Estimated by a model fitted to DFT

Within estimated HSE06 hybrid DFT, diffusion of interstitial In in germanium(IV) oxide (space group #136) (rutile, singly positive) is found to have a migration barrier of 0.73 eV.